| Formula | Symmetry | Theory | Result |
|---|---|---|---|
| Sr9Al12WO30 | C2 | ML-HSE06 hybrid DFT | estimated band gap Eg 4.95 eV |
| BeSe2 | P-42_1m, no. 113 | ML-r2SCAN meta-GGA | enthalpy of formation -0.54 eV per atom |